Estimated by a model fitted to DFT

Formula  Symmetry  System  Method  Remark  Result
4H-SiC  -  Pd substituting for Si directly beside the Sc_Si substitutional defect  ML-predicted HSE06  shallow levels aren't counted  transition level below conduction band (+1/0) 2.92 eV
monoclinic HfO2  -  nickel on the hafnium site next to interstitial oxygen  surrogate HSE06  shallow levels aren't counted  -1/-2 ionization level above the VBM 1.91 eV
θ-Al2O3  C2/m  As-on-Al substitution and a single N atom replacing O side by side  ML-predicted HSE06  -  pair binding energy for a Fermi level at the valence band's top -1.7 eV